Machine-learning estimates, not calculations

At the estimated HSE06 level, the (C_i + K_C) complex in 4H-carborundum shows an E_bind (Fermi energy at mid-gap, isolated defects minus complex) of 3.49 eV.

At the ML-estimated HSE06 level, Te on O's site next to Y on Hf's site in HfO2 (Pca21) (remark: shallow levels aren't counted) shows a (3+/5+) defect level below the bottom of the conduction band of 5.11 eV.